Compound	Symmetry	Functional	Magnetization [T]
RaRuO<sub>3</sub>	P321	ML-r2SCAN	0.007
K<sub>2</sub>CeBiSe<sub>4</sub>	P2/m	ML-r²SCAN+rVV10	0.046